Task: estimate the ML-optB86b-vdW result for the (101̄1) face of FeTe₂Ti₆ [P6̄2m, no. 189].
Answer: work function 3.66 eV

Q: What does ML-DFT-r2SCAN give for the (011) face of GaRh [Pnma, no. 62]?
A: The work function is 4.47 eV.

Task: estimate the ML-r2SCAN+rVV10 with HSE06 band edges result for a F dopant on a Te site (FTe) in As₂Te₃ [C2/m, no. 12] (in the growth limit that most favours this defect) (remark: further charges may be stable).
Answer: ΔHf (EF = E_VBM + Eg/2) 0.98 eV

Task: estimate the ML-DFT-r2SCAN result for Se₂₀Ti₁₀VZn [P4/nmm, no. 129].
Answer: unscreened plasma frequency 1.30 eV

Q: What does ML-DFT-r2SCAN give for the (130) surface of SmPtGa4 [Cmcm]?
A: The work function is 4.10 eV.

Task: estimate the ML-DFT-r2SCAN result for La₇Y₂ [P3̄1m, no. 162].
Answer: elastic shear modulus 15.8 GPa

Q: What does ML-r2SCAN with HSE06 band edges give for Pt3Pb on In2AsP(001) (remark: this method failed a lab check)?
A: The barrier height ΦBn is 0.04 eV.

Q: What does an ML model of a learned potential give for Al-La-Si-O glass (cation ratio Al:La:Si = 46:41:13)?
A: The dens. is 4.45 g/cm³.